# Neural-network predictions for real and hypothetical materials

| formula | theory | remark | CBO (second layer relative to the first layer) [eV] |
|---|---|---|---|
| In0.1875Al0.8125N/Al0.375Ga0.625N on AlN(0001) | ML-HSE06 with spin–orbit coupling | this method failed a lab check | 0.23 |
| Al0.9375Ga0.0625As0.875P0.125/AlSb on Ge(110) | ML-HSE06 with spin–orbit coupling | this method failed a lab check | -0.27 |
| AlP/GaSb heterostructure (substrate: Al0.4375Ga0.5625P(001)) | ML-HSE06 with spin–orbit coupling | this method failed a lab check | 0.17 |
| Si0.21875Ge0.78125/Sb heterostructure (substrate: GaAs(001)) | ML-HSE06 with spin–orbit coupling | this method failed a lab check | 0.01 |
| Zn0.625Mg0.375S0.625Se0.375/AlAs0.125P0.875 heterostructure (substrate: Ge(110)) | ML-HSE06 with spin–orbit coupling | this method failed a lab check | -0.17 |
| ZnS0.0625Se0.9375/AlAs0.6875P0.3125 on GaAs(001) | ML-HSE06 with spin–orbit coupling | this method failed a lab check | -0.02 |
| InAs/In0.625Ga0.375As0.9375P0.0625 heterostructure (substrate: InP(001)) | ML-HSE06 with spin–orbit coupling | this method failed a lab check | 0.13 |
| In0.25Ga0.75As/GaAs0.625P0.375 heterostructure (substrate: GaAs0.5625Sb0.4375(001)) | ML-HSE06 with spin–orbit coupling | this method failed a lab check | 0.36 |
| In0.3125Ga0.6875As/GaAs0.6875P0.3125 heterostructure (substrate: AlP0.625Sb0.375(001)) | ML-HSE06 with spin–orbit coupling | this method failed a lab check | 0.42 |
| In0.1875Ga0.8125As0.625Sb0.375/GaP heterostructure (substrate: GaP(001)) | ML-HSE06 with spin–orbit coupling | this method failed a lab check | 0.40 |
| In0.25Ga0.75As0.6875P0.3125/AlAs0.875P0.125 on InP(001) | ML-HSE06 with spin–orbit coupling | this method failed a lab check | 0.33 |
| In0.375Ga0.625As0.75P0.25/In0.5Al0.125Ga0.375P heterostructure (substrate: GaP(001)) | ML-HSE06 with spin–orbit coupling | this method failed a lab check | 0.19 |
| GaAs0.3125P0.6875/In0.1875Al0.125Ga0.6875P heterostructure (substrate: Ge(110)) | ML-HSE06 with spin–orbit coupling | this method failed a lab check | 0.07 |
| In0.625Al0.25Ga0.125As/In0.0625Ga0.9375Sb heterostructure (substrate: In0.5Al0.5As(001)) | ML-HSE06 with spin–orbit coupling | this method failed a lab check | 0.62 |
| In0.5Ga0.5As0.9375P0.0625/Zn0.25Mg0.75S on InP(001) | ML-HSE06 with spin–orbit coupling | this method failed a lab check | 0.98 |
| Al0.0625Ga0.9375As0.5P0.5/In0.125Al0.8125Ga0.0625P heterostructure (substrate: GaAs0.875P0.125(110)) | ML-HSE06 with spin–orbit coupling | this method failed a lab check | -0.31 |
| In0.25Al0.75N/Al0.625Ga0.375N heterostructure (substrate: GaN(0001)) | ML-HSE06 with spin–orbit coupling | this method failed a lab check | 0.70 |
| InAs/In0.6875Ga0.3125As0.4375Sb0.5625 heterostructure (substrate: GaSb(001)) | ML-HSE06 with spin–orbit coupling | this method failed a lab check | 0.35 |
| In0.4375Ga0.5625P/MgS0.8125Se0.1875 heterostructure (substrate: Hg0.5625Zn0.4375S(110)) | ML-HSE06 with spin–orbit coupling | this method failed a lab check | 0.44 |
| In0.9375Ga0.0625P/Hg0.0625Cd0.9375S heterostructure (substrate: InP(001)) | ML-HSE06 with spin–orbit coupling | this method failed a lab check | -0.25 |
| Hg0.6875Mg0.3125Te/Cd0.125Mg0.875Se on InP(110) | ML-HSE06 with spin–orbit coupling | this method failed a lab check | 0.84 |
| GaSb/MgSe0.6875Te0.3125 heterostructure (substrate: GaSb(110)) | ML-HSE06 with spin–orbit coupling | this method failed a lab check | 0.32 |
| GaSb/In0.125Al0.75Ga0.125As0.8125Sb0.1875 heterostructure (substrate: InP(001)) | ML-HSE06 with spin–orbit coupling | this method failed a lab check | -0.06 |
| In0.125Ga0.875As/Al0.75Ga0.25Sb heterostructure (substrate: InP(001)) | ML-HSE06 with spin–orbit coupling | this method failed a lab check | 0.74 |
| In0.125Al0.875As0.0625P0.9375/In0.1875Ga0.8125As heterostructure (substrate: GaP(001)) | ML-HSE06 with spin–orbit coupling | this method failed a lab check | 0.23 |
| Si0.8125Ge0.1875/Si0.96875Ge0.03125 on Si0.75Ge0.25(001) | ML-HSE06 with spin–orbit coupling | this method failed a lab check | -0.13 |
| GaAs/In0.125Al0.8125Ga0.0625As0.375P0.625 heterostructure (substrate: Si0.34375Ge0.65625(001)) | ML-HSE06 with spin–orbit coupling | this method failed a lab check | -0.10 |
| In0.5Ga0.5As/Zn0.875Mg0.125S0.125Se0.875 heterostructure (substrate: InP(001)) | ML-HSE06 with spin–orbit coupling | this method failed a lab check | 0.61 |
| In0.5Al0.5P/In0.5625Al0.4375As0.75P0.25 on In0.9375Ga0.0625P(110) | ML-HSE06 with spin–orbit coupling | this method failed a lab check | -0.08 |
| Cd0.4375Mg0.5625S/MgS0.5Se0.5 heterostructure (substrate: InP(001)) | ML-HSE06 with spin–orbit coupling | this method failed a lab check | 0.64 |
| GaAs/Al0.75Ga0.25As0.625P0.375 on Al0.5625Ga0.4375As(110) | ML-HSE06 with spin–orbit coupling | this method failed a lab check | 0.14 |
| In0.875Al0.125As/In0.5625Al0.4375As on InP(001) | ML-HSE06 with spin–orbit coupling | this method failed a lab check | 0.43 |